A fitted model's guesses for possibly hypothetical materials (not calculations)

When KCuHgSe₂ (No. 13) is calculated with ML-r2SCAN+rVV10, the energy of formation is -0.60 eV per atom. When Sr₃Mo₂Sn₂ (No. 71) is calculated with ML-r²SCAN, the resistivity at 300 K is 97 μΩ cm. When BaSrMg₂O₂Te₂ (No. 156) is calculated with ML-r²SCAN, the electronic permittivity is 4.73. We ran ML-r2SCAN+rVV10 with HSE06 band edges on I41/amd Sn(110) on Pnnm InS(100) (remark: this method failed a lab check) and found that its electron barrier is 0.09 eV. When the (110) surface plane of NaSrSnSbO₆ (No. 216) is calculated with ML-r²SCAN, the ionization potential is 6.61 eV. When the (123̄0) surface plane of LiBa₆ZrTe₄S₆ (No. 147) is calculated with ML-r2SCAN+rVV10, the surface energy is 0.46 J/m². We ran ML-r²SCAN on Mg₂Ni₄Ru₃S₁₂ (No. 127) and found that its energy of formation is -0.67 eV per atom. When the (112̄0) surface plane of ZnS (No. 181) is calculated with ML-r2SCAN+rVV10, the surface energy is 0.61 J/m². When L21 Ru₂NbAl is calculated with ML-r2SCAN+rVV10, the shear modulus is 142 GPa. We ran ML-r2SCAN+rVV10 with HSE06 band edges on the VS₂–monolayer MoSSe (S side down) interface (remark: this method failed a lab check) and found that its electron barrier is 1.11 eV. When amorphous aluminum strontium oxynitride (Sr/(Al+Sr) = 0.25, N/(N+O) = 0.22) is calculated with an ML model of a learned potential, the density is 3.40 g/cm³. We ran ML-r2SCAN with hybrid band edges on an a-Ti₀.₇Hf₀.₃O₂ gate dielectric on Si (remark: a learned potential made the glass; this method failed a lab check) and found that its electron barrier is 0.28 eV.